Surrogate-model predictions

With ML-hybrid DFT (HSE06), we obtain for the Se-Be pair (Se(Si)–Be(Si)) in 4H-SiC (remark: shallow levels aren't counted) a transition level above valence band (-1/-2) of 2.97 eV.
Calculations on the F-Al pair (Fᵢ–Al(Ga)) in GaP with estimated hybrid DFT (HSE06) (remark: shallow levels aren't counted) yield a transition level above valence band (+1/-1) of 0.41 eV.
With ML-hybrid DFT (HSE06), we obtain for the C-Mn pair (Cᵢ–Mn(Ga)) in GaN (remark: shallow levels aren't counted) a transition level above valence band (0/-1) of 2.55 eV.
Calculations on the N-B pair (Nᵢ–B(Al)) in alpha-Al₂O₃ (space group R3̄c, no. 167) with ML-predicted hybrid DFT (HSE06) (remark: shallow levels aren't counted) yield a transition level above valence band (-1/-2) of 7.41 eV.